hexagonal PtIrCo₅FeZrMg (P6̄, No. 174), (0001) face by ML-RPBE → DFT (RPBE) adsorption energy for S* -2.15 eV